Throughout this document, values are a machine-learned model's estimates of what the named functional would produce, not calculations or measurements. Some random noise has been added.

Question: For an interface holding a sheet density of 1.0e15 Si atoms per cm² between RuAl(110) and W-ended WC(0001) (tungsten carbide structure) (remark: this method has passed no lab check, and failed one on pairs that react), what is the interfacial work of separation (both surfaces relaxed, impurity retained by the one that binds it more strongly) in estimated r2SCAN+rVV10? Answer: 4.21 J/m2.
Estimated r2SCAN puts the work of separation (relaxed separated slabs minus the joined interface, per unit area, with the impurity on its preferred side) for an overlayer of Nb(110) on BaO-ended cubic perovskite-type BaTiO3(001) with 6.3 B atoms per square nanometre at the buried interface (remark: not checked against measurements) at about 1.0 J/m².
Next is Au(001) on CrB-type TaB(101) with 11.4 atoms of S per square nanometre where the two meet (remark: not checked against measurements), where estimated r2SCAN puts the work of separation (relaxed separated slabs minus the joined interface, per unit area, with the impurity on its preferred side) at 0.3 J/m2.
Result for Na at an interstitial site at the plane of contact between Cr3Ge and Ge(111) (remark: an idealized interface), estimated r2SCAN level, segregation energy (energy change on moving the dopant from inside the semiconductor to its most stable interface site): -2.1 eV.
